A fitted model's guesses for real and hypothetical materials (not calculations).

We ran ML-r2SCAN+D3 on amorphous Sb18Ge13Se61Te8 (remark: a learned potential made the glass) and found that its predicted electronic gap not counting tail states is 1.50 eV.